Surrogate-model predictions

Task: estimate the ML-estimated r²SCAN+rVV10 result for cubic Li2Te (110) on a monoclinic HgCdO2 (010) substrate.
Answer: W_sep 1.1 J/m²

Q: What does ML-estimated r²SCAN+rVV10 give for a film of NiAl (110) on LiYF4 (101) (remark: this method failed a lab check: a work of adhesion's change between two substrates)?
A: The W_sep is 0.5 J/m².

Q: What does ML-estimated r²SCAN+rVV10 give for Fm-3m ScS(100) on P-31m BaSb2O6(10-12) (remark: this method failed a lab check: work of separation)?
A: The W_sep is 2.2 J/m².

Task: estimate the ML-estimated r²SCAN+rVV10 result for hexagonal FeSn (20-21) on a triclinic HfZrO4 (101) [baddeleyite (-101)] substrate (remark: this method failed a lab check: work of separation).
Answer: W_sep 0.9 J/m²

Task: estimate the ML-estimated r²SCAN+rVV10 result for Fm-3m Ir2P(110) on Pm-3m TmIn3(100).
Answer: W_sep 3.1 J/m²

Task: estimate the ML-estimated r²SCAN+rVV10 result for B1 NaI (100) on a hexagonal LiO (0001) substrate.
Answer: W_sep 0.5 J/m²

Task: estimate the ML-estimated r²SCAN+rVV10 result for tetragonal CrO2 (101) on a cubic HfRu (110) substrate.
Answer: W_sep 3.9 J/m²

Q: What does ML-estimated r²SCAN+rVV10 give for P63/mmc Ta2GaC(0001) on F-43m YPtSb(110) (remark: this method failed a lab check: work of separation)?
A: The W_sep is 3.1 J/m².

Task: estimate the ML-estimated r²SCAN+rVV10 result for I-4 Ti3Ge(101) on I4/mcm Mo5Ge3(101).
Answer: W_sep 4.2 J/m²

Task: estimate the ML-estimated r²SCAN+rVV10 result for orthorhombic IrGe (001) on a cubic YPt3 (100) substrate.
Answer: W_sep 3.4 J/m²

Task: estimate the ML-estimated r²SCAN+rVV10 result for tetragonal TlSe (100) on a rhombohedral KLaTe2 (0001) substrate.
Answer: W_sep 0.3 J/m²

Task: estimate the ML-estimated r²SCAN+rVV10 result for cubic SrPd2 (110) on a cubic Ir (100) substrate.
Answer: W_sep 3.8 J/m²

Task: estimate the ML-estimated r²SCAN+rVV10 result for orthorhombic HfSi (001) on a chalcopyrite CaGeN2 (110) substrate (remark: this method failed a lab check: work of separation).
Answer: W_sep 2.2 J/m²

Q: What does ML-estimated r²SCAN+rVV10 give for P-62m Pd2Ge(11-21) on P-6m2 WC(10-11)?
A: The W_sep is 3.2 J/m².

Task: estimate the ML-estimated r²SCAN+rVV10 result for P63/mmc Nb2GaC(0001) on I41/a SrWO4(101) (remark: this method failed a lab check: work of separation).
Answer: W_sep 1.1 J/m²

Q: What does ML-estimated r²SCAN+rVV10 give for TaN (10-10) (P-6m2) on a cubic LiZn (100) substrate?
A: The W_sep is 1.6 J/m².

Task: estimate the ML-estimated r²SCAN+rVV10 result for fluorite-type PtIn2 (110) on a cubic TaN (100) substrate.
Answer: W_sep 1.7 J/m²

Q: What does ML-estimated r²SCAN+rVV10 give for P63/mmc Mg(10-10) on I4/mcm Ni2B(101)?
A: The W_sep is 3 J/m².

Q: What does ML-estimated r²SCAN+rVV10 give for Pa-3 MgTe2(110) on Fm-3m YN(100)?
A: The W_sep is 0.9 J/m².

Task: estimate the ML-estimated r²SCAN+rVV10 result for rutile-type IrO2 (101) on a SiC (100) (F-43m) substrate (remark: this method failed a lab check: work of separation).
Answer: W_sep 5.4 J/m²

Q: What does ML-estimated r²SCAN+rVV10 give for hexagonal Cr2AlC (10-10) on a cubic Xe (100) substrate (remark: this method failed a lab check: work of separation)?
A: The W_sep is 0.2 J/m².

Task: estimate the ML-estimated r²SCAN+rVV10 result for Fm-3m ThN(100) on P63/mmc SrCuAs(10-10) (remark: this method failed a lab check: work of separation).
Answer: W_sep 1.4 J/m²

Q: What does ML-estimated r²SCAN+rVV10 give for monoclinic Ni5Ge3 (110) on a hexagonal WC (10-11) substrate?
A: The W_sep is 3.8 J/m².

Q: What does ML-estimated r²SCAN+rVV10 give for rhombohedral As (0001) on a cubic YH2 (111) substrate?
A: The W_sep is 1 J/m².